Crystal  Space group  Method  Estimated direct band gap with SOC [eV]
NbSe2ICl  P-1  ML-HSE06  1.87
SrCe2WO8  P1  ML-r²SCAN  1.96
LaCrO4Cl  P1  ML-GW (G0W0@r²SCAN)  4.07
La2WN4  Fddd  ML-GW (G0W0@r²SCAN)  2.88
Ba2SiS5  P2_1/c  ML-HSE06  3.46
TlCd2AlO4  I-4  ML-GW (G0W0@r²SCAN)  3.28
ZnSbS  Pbca  ML-r²SCAN  0.78
Bi4MgO8  P1  ML-HSE06  1.99